Estimated by a model fitted to DFT

CoSi₂(110) grown on Co₂B(211) / ML-estimated r²SCAN+rVV10 / ideal work of separation: 4.3 J/m²
BaPd(010) grown on InSb(110) / ML-estimated r²SCAN+rVV10 (remark: this method failed a lab check: work of separation) / ideal work of separation: 1.1 J/m²
ScPd₃(100) grown on NdScO₃(100) / ML-estimated r²SCAN+rVV10 (remark: this method failed a lab check: work of separation) / ideal work of separation: 1.8 J/m²
Pt(001)/TiSi(001) (FeB type) interface / ML-estimated r²SCAN+rVV10 (remark: this method has passed no lab check, and failed one on pairs that react) / ideal work of separation: 5 J/m²
ScTe(101̄3) grown on MgI₂(0001) / ML-estimated r²SCAN+rVV10 (remark: this method failed a lab check: work of separation) / ideal work of separation: 0.3 J/m²
TaNi₃(010) grown on Zn(0001) / ML-estimated r²SCAN+rVV10 / ideal work of separation: 3.5 J/m²
TiAl₃(101) grown on Ag₂BaSnSe₄(001) / ML-estimated r²SCAN+rVV10 (remark: this method failed a lab check: work of separation) / ideal work of separation: 1.9 J/m²
monoclinic MoO₂(010) grown on Sc₂C(101̄0) / ML-estimated r²SCAN+rVV10 / ideal work of separation: 2.6 J/m²
Fm-3m Th(100) on Im-3m Na(100) / ML-estimated r²SCAN+rVV10 / ideal work of separation: 0.7 J/m²
WN(101̄0) grown on Tm(101̄1) / ML-estimated r²SCAN+rVV10 / ideal work of separation: 3.8 J/m²
Cr(110) grown on SrMg(110) / ML-estimated r²SCAN+rVV10 / ideal work of separation: 2.1 J/m²
V(100) grown on TaMoN(001) / ML-estimated r²SCAN+rVV10 / ideal work of separation: 4.7 J/m²
Fm-3m Al(110) on R-3m MgB9N(0001) / ML-estimated r²SCAN+rVV10 (remark: this method failed a lab check: work of separation) / ideal work of separation: 2 J/m²
Co₂MnGe(110) grown on BaMg₂As₂(0001) / ML-estimated r²SCAN+rVV10 (remark: this method failed a lab check: work of separation) / ideal work of separation: 1.6 J/m²
CoSi₂(110) grown on Cu₃Al(100) / ML-estimated r²SCAN+rVV10 / ideal work of separation: 3.2 J/m²
Ir₂Si(001) grown on TaP(001) / ML-estimated r²SCAN+rVV10 / ideal work of separation: 5 J/m²
NbAs(001) grown on ZrN(100) / ML-estimated r²SCAN+rVV10 / ideal work of separation: 2.7 J/m²
R-3m KDyS2(0001) on R-3m Sr2NBr(0001) / ML-estimated r²SCAN+rVV10 / ideal work of separation: 0.3 J/m²
Pm-3m TiRe(100) on C2/m As2Te3(001) / ML-estimated r²SCAN+rVV10 (remark: this method failed a lab check: work of separation) / ideal work of separation: 3.3 J/m²
Pt(100) grown on YRh₂(111) / ML-estimated r²SCAN+rVV10 / ideal work of separation: 4.8 J/m²
CoSi₂(110) grown on Sb(0001) / ML-estimated r²SCAN+rVV10 / ideal work of separation: 1.2 J/m²
Cu₂SnTe₃(010) grown on AgInSe₂(110) / ML-estimated r²SCAN+rVV10 (remark: this method failed a lab check: work of separation) / ideal work of separation: 0.8 J/m²
LaBi(100) grown on LaOCl(001) / ML-estimated r²SCAN+rVV10 (remark: this method failed a lab check: work of separation) / ideal work of separation: 0.3 J/m²
YNi₂(100) grown on Cs₂SnCl₆(100) / ML-estimated r²SCAN+rVV10 (remark: this method failed a lab check: work of separation) / ideal work of separation: 2 J/m²
Pt₂Si(100) grown on ScGe(010) / ML-estimated r²SCAN+rVV10 / ideal work of separation: 2.8 J/m²
cubic TaN(100) grown on RbCl(100) / ML-estimated r²SCAN+rVV10 (remark: this method failed a lab check: work of separation) / ideal work of separation: 0.3 J/m²
cubic C(111) grown on InS(010) / ML-estimated r²SCAN+rVV10 / ideal work of separation: 3.1 J/m²
Co₂MnGa(110) grown on HoHg(100) / ML-estimated r²SCAN+rVV10 / ideal work of separation: 3.2 J/m²
InN(101̄0) grown on SrO₂(001) / ML-estimated r²SCAN+rVV10 / ideal work of separation: 0.8 J/m²
V₂AlC(0001) grown on LaAsTe(101) / ML-estimated r²SCAN+rVV10 (remark: this method failed a lab check: work of separation) / ideal work of separation: 2.3 J/m²
MoP(101̄1) grown on SrCaGe(001) / ML-estimated r²SCAN+rVV10 (remark: this method failed a lab check: work of separation) / ideal work of separation: 1.8 J/m²
Hf(101̄0) grown on polar orthorhombic ZrO₂(100) / ML-estimated r²SCAN+rVV10 (remark: this method failed a lab check: work of separation) / ideal work of separation: 2.6 J/m²